Machine-learning estimates, not calculations

film of TiSi<sub>2</sub> (001) [Fddd] on CrBr<sub>3</sub> (0001) by estimated r2SCAN+rVV10 (remark: this method failed a lab check: work of separation) -> work of separation W<sub>sep</sub> 0.44 J m-2
film of ScGe<sub>2</sub> (001) on Al (100) by estimated r2SCAN+rVV10 -> work of separation W<sub>sep</sub> 1.86 J m-2
film of Ag<sub>2</sub>O<sub>3</sub> (010) on HfS<sub>2</sub> (0001) by estimated r2SCAN+rVV10 -> work of separation W<sub>sep</sub> 0.96 J m-2
film of Pd<sub>16</sub>S<sub>7</sub> (110) on KSmS<sub>2</sub> (10-14) by estimated r2SCAN+rVV10 (remark: this method failed a lab check: work of separation) -> work of separation W<sub>sep</sub> 1.19 J m-2
film of Th<sub>3</sub>N<sub>4</sub> (0001) on Nd<sub>2</sub>O<sub>3</sub> (0001) by estimated r2SCAN+rVV10 -> work of separation W<sub>sep</sub> 2.29 J m-2
film of TiSi<sub>2</sub> (010) [Fddd] on MnPt (101) by estimated r2SCAN+rVV10 -> work of separation W<sub>sep</sub> 3.13 J m-2
film of ZrH<sub>2</sub> (101) on ZnTe (110) by estimated r2SCAN+rVV10 (remark: this method failed a lab check: work of separation) -> work of separation W<sub>sep</sub> 0.92 J m-2
film of Au (110) on Ag<sub>2</sub>O (110) by estimated r2SCAN+rVV10 (remark: this method failed a lab check: work of separation) -> work of separation W<sub>sep</sub> 1.81 J m-2
film of Nb<sub>2</sub>GaC (0001) on ZrPtGe (100) by estimated r2SCAN+rVV10 -> work of separation W<sub>sep</sub> 4.18 J m-2
film of NbSb<sub>2</sub> (20-1) on MgAg (100) by estimated r2SCAN+rVV10 -> work of separation W<sub>sep</sub> 1.7 J m-2
film of MgMoN<sub>2</sub> (10-12) on GaAs (100) by estimated r2SCAN+rVV10 -> work of separation W<sub>sep</sub> 1.61 J m-2
film of Co<sub>2</sub>FeSi (111) on NiSi<sub>2</sub> (111) by estimated r2SCAN+rVV10 -> work of separation W<sub>sep</sub> 5.13 J m-2
film of rhombohedral CuAlO<sub>2</sub> (01-12) on ZnSe (110) by estimated r2SCAN+rVV10 -> work of separation W<sub>sep</sub> 0.42 J m-2
film of CaAg (111) on AgGaTe<sub>2</sub> (103) by estimated r2SCAN+rVV10 (remark: this method failed a lab check: work of separation) -> work of separation W<sub>sep</sub> 1.4 J m-2
film of AlN (0001)B on LiO (0001) by estimated r2SCAN+rVV10 -> work of separation W<sub>sep</sub> 2.65 J m-2
Pbca PdSe2(001) on I41/amd Mg2NF(001) by estimated r2SCAN+rVV10 -> work of separation W<sub>sep</sub> 0.66 J m-2